ML-DFT (r2SCAN) predicts that Al1 Cs3 F12 Mg3 (space group P2₁3, cubic) (remark: without LO-TO splitting) has a highest-frequency Γ mode without LO–TO splitting of 617 cm^-1.
ML-r²SCAN with HSE06's shift gives amorphous Hf44Si38Bi18 oxide (remark: a learned potential made the glass; this method failed a lab check) a predicted Tauc gap of 4.64 eV.
ML-DFT (r2SCAN) gives a B2 Cr1 Ti1(101̄2) slab (space group P6₃/mmc, hexagonal) a vacuum work function of 4.29 eV.
ML-r²SCAN with hybrid band edges gives an amorphous Si₀.₆Sc₀.₄O₁.₈/MoTe₂ monolayer gate stack (remark: a learned potential made the glass; this method failed a lab check) a conduction-band edge of Si₀.₆Sc₀.₄O₁.₈ above that of MoTe₂ of 2.07 eV.
ML-DFT (r2SCAN) predicts that the Zr₃Bi/amorphous HfO₂ interface (remark: a learned potential made the glass) has an unrelaxed interfacial separation energy per unit area of 2.19 J/m².
ML-DFT (r2SCAN) gives a-Si₀.₈Ta₀.₁₄Sr₀.₀₆O₂.₀₁ (remark: a learned potential made the glass) a formation energy of -2.95 eV atom⁻¹.
ML-DFT (r2SCAN) gives Be4 O7 Te1 (space group F4̄3m, cubic) a directionally averaged lattice thermal conductivity κ_l at 300 K for a monoisotopic composition (Peierls–Boltzmann equation, r2SCAN) of 77 W/mK.
ML-DFT (r2SCAN) predicts that a-B₀.₉Ta₀.₀₅Ge₀.₀₅O₁.₅₇₅ (remark: a learned potential made the glass) has a static dielectric constant ε_0 of 4.09.